Estimated by a model fitted to DFT

ML-r²SCAN+rVV10 run on LaRh2 (100) deposited on Ta2C (0001) finished: work of separation = 4.33 J/m²